Neural-network predictions for real and hypothetical materials (not simulated directly):

When Ce4Cu2N in I4/mmm is calculated with ML-DFT-r2SCAN, the plasma frequency is 2.28 eV.
We ran ML-r2SCAN+rVV10 with HSE06 band edges on Pm-3m ScAl3(100) on P63/mmc InSe(0001) (remark: this method failed a lab check) and found that its electron barrier is 0.15 eV.
When rhombohedral Cs3YH4Se2 in R3 is calculated with ML-DFT-r2SCAN, the formation energy is -0.92 eV/atom.
When a V3Pt/InGaAs2(110) Schottky junction is calculated with ML-r2SCAN with HSE06 band edges (remark: this method failed a lab check), the electron barrier is -0.08 eV.
When F on Se's site in IrSbSe in P213 is calculated with ML-r2SCAN with HSE06 band edges (remark: further charges may be stable), the transition level above valence band (+1/0) is 1.50 eV.
We ran ML-r2SCAN+rVV10 on amorphous Ga40Cu29Na16Ta15 oxide (remark: a learned potential made the glass) and found that its Young's modulus is 80 GPa.
When the (010) orthorhombic Mn2TeO6 surface in Pbcm (from the bulk band edges) is calculated with ML-DFT-HSE06, the ionization energy is 7.49 eV.
When Fm-3m TbN(100) with a P4_2/mnm MgF2(101) overlayer is calculated with ML-r2SCAN+rVV10 with HSE06 band edges (remark: 4f levels left out), the valence offset (film less substrate) is -6.23 eV.
When LaGa0.25Sc0.75O3/BiScO3 on GdYO3(001) is calculated with an ML model of a dielectric-dependent hybrid with spin–orbit coupling (remark: this method failed a lab check), the electron barrier from the first layer into the second is -2.03 eV.
We ran ML-DFT-r2SCAN on hexagonal Hf3Al6V2Co10 in P6_3/mmc and found that its predicted band gap is 0.00 eV.
We ran ML-r2SCAN+rVV10 with HSE06 band edges on the Fe(110)–monolayer MoSe2 interface (remark: this method failed a lab check) and found that its electron barrier is 0.79 eV.
We ran ML-r2SCAN+rVV10 on the Sb–Mg antisite pair in hexagonal Y6MgSb2 in P-62m (charge: 0) and found that its energy to exchange two nearby atoms is 0.68 eV.
We ran ML-r2SCAN+rVV10 on the CuPd(110)/BaO(001) (rock salt type) interface (remark: this method failed a lab check) and found that its work of separation is 1.08 J/m².
When rhombohedral Cr7Co7WAu4O26 in R-3 (at 300 kelvin) is calculated with ML-r2SCAN+U, the isotopically pure lattice thermal conductivity is 12.0 W/(m K).
We ran ML-DFT-r2SCAN on tetragonal LiTa3Ti5CrN7 in P4_2/m and found that its predicted band gap is 0.00 eV.
We ran an ML model of a dielectric-dependent hybrid with spin–orbit coupling on Y0.5Bi0.5InO3/KNbO3 on a (001) NaNbO3 substrate (remark: this method failed a lab check) and found that its electron barrier from the first layer into the second is -2.14 eV.